Approximate values from a learned model (not first-principles results).

ML-r2SCAN run on V₃Mo₂Sn₆ (Cmmm), (101) surface finished: electron work function = 4.34 eV
ML-r2SCAN+rVV10 run on CdTl2Br2Cl2 (C2/m) finished: hole eff. mass = 1.24 m_0
ML-r2SCAN run on Sc₆Rh₂Pm (Immm) finished: formation energy = -0.47 eV atom⁻¹
ML-r2SCAN run on Hf₄Pt₃Au (Pm), neutral hafnium vacancy, Hf-rich finished: E_f = 2.75 eV